Rough figures, taken from calculations and perturbed at random

At the approximate HSE06 level, B on C's site next to interstitial F in 4H-SiC shows a 0/-2 ionization level above the VBM of 1.65 eV.